Surrogate-model predictions

Compound & Theory & Remark & Work of separation [J/m²] \\
\hline
NdMg2(100)/BiOCl(001) junction & ML-estimated r2SCAN+rVV10 & this method failed a lab check: work of separation & 1.08 \\
ZnSe(110)/KTbS2(10-14) junction & ML-estimated r2SCAN+rVV10 & - & 0.48 \\
Bi2GeO5(100)/PbTe(110) junction & ML-estimated r2SCAN+rVV10 & - & 0.48 \\
NbO(100)/cubic GeTe(100) junction & ML-estimated r2SCAN+rVV10 & this method failed a lab check: work of separation & 2.41 \\
Cu(111)/Fe2B(211) junction & ML-estimated r2SCAN+rVV10 & - & 3.61 \\
CoB(110)/MgGeAs2(001) junction & ML-estimated r2SCAN+rVV10 & this method failed a lab check: work of separation & 2.55 \\
V8N(110)/LaMg2(110) junction & ML-estimated r2SCAN+rVV10 & - & 2.77 \\
Ta3B2(110)/Ca2Ge(100) junction & ML-estimated r2SCAN+rVV10 & this method failed a lab check: work of separation & 2.26 \\
LaZn(111)/YCu5(11-21) junction & ML-estimated r2SCAN+rVV10 & - & 2.49 \\
V3S(110)/HfRu(110) junction & ML-estimated r2SCAN+rVV10 & - & 3.6 \\
rhombohedral GeTe(11-20)/SrO(100) junction & ML-estimated r2SCAN+rVV10 & - & 0.4 \\
Nb(110)/cubic PbTiO3(110) junction & ML-estimated r2SCAN+rVV10 & this method failed a lab check: work of separation & 3.03 \\